Output of a DFT surrogate for real and hypothetical materials.

ML-DFT-r2SCAN gives Pd3Zn2Sc3 (space group P21212) a shear modulus of 31 GPa.
ML-DD-RSH-CAM predicts that a Li-for-Ba substitution (LiBa) in BaGaO4B (space group Ccc2) (remark: further charges may be stable) has a (0/-) level relative to the valence band maximum of 2.9 eV.
ML-r²SCAN+rVV10 predicts that two-layer VGa4O4F(H2O)2 (remark: this method failed a lab check) has a reversible work of separation per unit interface area of 0.57 J/m^2.
ML-r²SCAN+rVV10 predicts that Cs3TeO4F (space group P-43m) has a conduction-band effective mass of 0.6 m₀.
ML-r²SCAN+rVV10 with HSE06 band edges predicts that Cc Cu2SnS3(010) covered by P4/nmm TaMoN(001) (remark: this method failed a lab check) has an n-SBH of 0.1 eV.
ML-HSE06 + SOC gives the AlxGa1−xN (x = 0.25)/InxGa1−xN (x = 0.0625) heterojunction, coherently strained to (10−10)-oriented GaN (remark: this method failed a lab check) a valence-band edge of Al0.25Ga0.75N above that of In0.0625Ga0.9375N of -0.2 eV.
ML-r²SCAN+rVV10 gives InBiSbAsSe6 (space group P3) (remark: without LO-TO splitting) a highest-frequency Γ mode without LO–TO splitting of 236 cm⁻¹.
ML-DFT-HSE06 predicts that a Tl-on-Ge antisite (TlGe) in NiTl2GeO5 (space group P21) (remark: further charges may be stable) has a (0/-) level relative to the valence band maximum of 0.7 eV.